# Neural-network predictions for known or invented materials (not first-principles results)

Calculations on SrV2O6 (space group P4/mmm) with ML-DFT-r2SCAN yield a largest magnetic moment from the spin density integrated over an atomic sphere of 0.67 μB.
Calculations on Cu5 Ge3 O15 Pt2 (space group P4mm) with ML-r2SCAN+U yield a largest magnetic moment from the spin density integrated over an atomic sphere of 0.67 μB.
Calculations on Al6 Cr1 F1 Mg2 Pd30 (space group Cmme) with ML-DFT-r2SCAN yield a largest magnetic moment from the spin density integrated over an atomic sphere of 3.29 μB.
With ML-r2SCAN+U+rVV10, we obtain for TlMo2O2I7 (space group Pmmn) a largest magnetic moment from the spin density integrated over an atomic sphere of 0.78 μB.
Calculations on bismuth iron tantalum telluride (BiFeTaTe6) (space group P42nm) with ML-r2SCAN+U yield a largest magnetic moment from the spin density integrated over an atomic sphere of 3.11 μB.
With ML-DFT-r2SCAN, we obtain for Fe4Rh4Au5 (space group I4/m) a largest magnetic moment from the spin density integrated over an atomic sphere of 3.44 μB.
With ML-DFT-r2SCAN, we obtain for Rb2NaCrH6 (space group P-1) a largest magnetic moment from the spin density integrated over an atomic sphere of 2.17 μB.
Calculations on Cr2 F11 Na1 O1 W2 (space group C2) with ML-r2SCAN+U yield a largest magnetic moment from the spin density integrated over an atomic sphere of 2.49 μB.